Within ML-r²SCAN with hybrid band edges, 3C-SiC covered by Sn0.7Nb0.3O2.15 (remark: a learned potential made the glass; this method failed a lab check) is found to have an electron barrier of -0.36 eV.

Within ML-r²SCAN with hybrid band edges, GaN covered by Hf0.7Dy0.3O1.85 (remark: a learned potential made the glass; this method failed a lab check; 4f levels left out) is found to have an electron barrier of 1.78 eV.

Within ML-r²SCAN with hybrid band edges, Si covered by Si0.9Ca0.1Po1.9 (remark: a learned potential made the glass; this method failed a lab check) is found to have an electron barrier of 0.91 eV.

Within ML-r²SCAN with hybrid band edges, InAs covered by SiN0.8O0.8 (remark: a learned potential made the glass; this method failed a lab check) is found to have an electron barrier of 4.18 eV.

Within ML-r²SCAN with hybrid band edges, single-layer MoS2 covered by Ga0.6Zr0.4O1.7 (remark: a learned potential made the glass; this method failed a lab check) is found to have an electron barrier of 1.24 eV.

single-layer MoS2 covered by LaN0.39O0.91 was studied in ML-r²SCAN with hybrid band edges (remark: a learned potential made the glass; this method failed a lab check), where its electron barrier equals 2.22 eV.

amorphous Si0.6Dy0.4O1.8 on 4H-SiC was studied in ML-r²SCAN with hybrid band edges (remark: a learned potential made the glass; this method failed a lab check; 4f levels left out), where its electron barrier equals 1.85 eV.

Within ML-r²SCAN with hybrid band edges, amorphous Si0.6La0.4O1.8 on Ge7Sn (remark: a learned potential made the glass; this method failed a lab check) is found to have an electron barrier of 4.00 eV.

Within ML-r²SCAN with hybrid band edges, In2AsP covered by Hf0.9P0.1O2.05 (remark: a learned potential made the glass; this method failed a lab check) is found to have an electron barrier of 3.25 eV.

amorphous Si0.9Ti0.1O1.71N0.19 on GaN was studied in ML-r²SCAN with hybrid band edges (remark: a learned potential made the glass; this method failed a lab check), where its electron barrier equals 2.71 eV.

4H-SiC covered by Y0.6Zn0.4Se1.3 was studied in ML-r²SCAN with hybrid band edges (remark: a learned potential made the glass; this method failed a lab check), where its electron barrier equals 0.07 eV.

Within ML-r²SCAN with hybrid band edges, Si3Ge covered by Al0.6Si0.4O0.38N0.88 (remark: a learned potential made the glass; this method failed a lab check) is found to have an electron barrier of 1.64 eV.